Estimated by a model fitted to DFT

With ML-estimated r²SCAN+rVV10, we obtain for the cubic Pd₃Sn (110)/tetragonal CuGaSe₂ (101) interface (remark: this method failed a lab check: work of separation) a work of separation (WoS) of 1.55 J/m². Calculations on the interface between RuAl (110) and CaO (110) with ML-estimated r²SCAN+rVV10 (remark: this method failed a lab check: a work of adhesion's change between two substrates) yield an interfacial cleavage energy of 1.62 J/m². Calculations on the orthorhombic Cr₃C₂ (100)/tetragonal In (101) interface with ML-estimated r²SCAN+rVV10 yield a work of separation (WoS) of 2.63 J/m². Calculations on the orthorhombic Pt₂Ge₃ (100)/hexagonal Ta₂AlC (0001) interface with ML-estimated r²SCAN+rVV10 yield a work of separation (WoS) of 4.04 J/m². With ML-estimated r²SCAN+rVV10, we obtain for the cubic Co₂FeAl (100)/cubic TiRe (100) interface a work of separation (WoS) of 4.63 J/m². With ML-estimated r²SCAN+rVV10, we obtain for the rhombohedral KErTe₂ (0001)/cubic ZnS (111)A interface a work of separation (WoS) of 0.31 J/m². Calculations on the rhombohedral CaSnO₃ (101̄4)/tetragonal SrMoO₄ (001) interface with ML-estimated r²SCAN+rVV10 yield a work of separation (WoS) of 1.1 J/m². Calculations on Fd-3m LiGa(100) on Cmcm Hf3AlN(010) with ML-estimated r²SCAN+rVV10 yield a work of separation (WoS) of 2.71 J/m². With ML-estimated r²SCAN+rVV10, we obtain for P4/mmm TiAlN2(110) [rock salt (100)] on Pm-3m LaMg(100) a work of separation (WoS) of 1.43 J/m². With ML-estimated r²SCAN+rVV10, we obtain for the cubic YPd₃ (100)/tetragonal PrOI (001) interface (remark: this method failed a lab check: work of separation) a work of separation (WoS) of 0.72 J/m². With ML-estimated r²SCAN+rVV10, we obtain for the rhombohedral PdCoO₂ (0001)/cubic Pt (100) interface a work of separation (WoS) of 4.63 J/m². Calculations on the tetragonal Nb₄O₅ (201)/tetragonal YPO₄ (100) interface with ML-estimated r²SCAN+rVV10 (remark: this method failed a lab check: work of separation) yield a work of separation (WoS) of 1.47 J/m². With ML-estimated r²SCAN+rVV10, we obtain for F-43m BeTe(100) on I4/mmm SnF4(001) a work of separation (WoS) of 1.24 J/m². Calculations on the tetragonal IrO₂ (100)/orthorhombic In₄Te₃ (010) interface with ML-estimated r²SCAN+rVV10 (remark: this method failed a lab check: work of separation) yield a work of separation (WoS) of 1.48 J/m². With ML-estimated r²SCAN+rVV10, we obtain for R-3c Ga2O3(10-11) on I-42d SiO2(001) a work of separation (WoS) of 1.89 J/m². Calculations on the orthorhombic Nb₂B₃ (010)/hexagonal La (0001) interface with ML-estimated r²SCAN+rVV10 yield a work of separation (WoS) of 2.96 J/m². Calculations on the orthorhombic TiGe₂ (001)/hexagonal LaSeF (0001) interface with ML-estimated r²SCAN+rVV10 (remark: this method failed a lab check: work of separation) yield a work of separation (WoS) of 1.15 J/m². With ML-estimated r²SCAN+rVV10, we obtain for R-3c MgCO3(10-14) on P63mc MgTe(10-10) a work of separation (WoS) of 0.63 J/m². Calculations on the hexagonal Hf (0001)/orthorhombic LaGaO₃ (100) interface with ML-estimated r²SCAN+rVV10 (remark: this method failed a lab check: work of separation) yield a work of separation (WoS) of 3.52 J/m². With ML-estimated r²SCAN+rVV10, we obtain for the hexagonal TiSe (101̄0)/cubic PbSe (100) interface (remark: this method failed a lab check: work of separation) a work of separation (WoS) of 0.44 J/m². Calculations on the interface between Fe (110) and TaC (110) with ML-estimated r²SCAN+rVV10 (remark: this method has passed no lab check, and failed one on pairs that react) yield an interfacial cleavage energy of 4.74 J/m². With ML-estimated r²SCAN+rVV10, we obtain for the orthorhombic Sc₂S₃ (001)/cubic AlSb (110) interface a work of separation (WoS) of 0.59 J/m². With ML-estimated r²SCAN+rVV10, we obtain for the cubic PdCu₃ (110)/orthorhombic VB (010) interface a work of separation (WoS) of 3.97 J/m². Calculations on the cubic Co (110)/tetragonal Li₂CN₂ (100) interface with ML-estimated r²SCAN+rVV10 (remark: this method failed a lab check: work of separation) yield a work of separation (WoS) of 1.04 J/m².